These calculated values have been blurred a little, so none is exact

With approximate HSE06, we obtain for one O atom in an interstitial position as a nearest neighbour of Pt at a site normally held by Si in c-Si a (0/-1) level measured from the valence band maximum of 1.37 eV. Calculations on the S_O-Sn_Hf complex in monoclinic HfO2 with approximate HSE06 (remark: S_O–Sn_Hf(+8) has rearranged away from the named sites; the host may rearrange around S_O–Sn_Hf(+8); S_O–Sn_Hf(+8) may not be converged; the host may rearrange around S_O–Sn_Hf(+6); S_O–Sn_Hf(+6) may not be converged; a level of S_O–Sn_Hf may be missing) yield a transition level above valence band (+8/+6) of -0.08 eV. With approximate HSE06, we obtain for the Mg_Al-N_O pair in α-Al2O3 a 0/-1 charge-state transition energy above the VBM of 1.5 eV.